formula & space group & functional & phonon free energy at 200 K [meV atom⁻¹] \\
\hline
La2Sc3Pt15 & Pmmn & ML-r2SCAN meta-GGA & -10.5 \\
NaPr(TeO4)2 & P-1 & ML-r2SCAN meta-GGA & 54.3 \\
monoclinic barium radium silver oxide Ba$_7$RaAg$_8$O$_{20}$ & #14 & ML-r2SCAN meta-GGA & 29.7 \\
monoclinic SiIPt$_4$ & #14 & ML-r2SCAN meta-GGA & -6.0 \\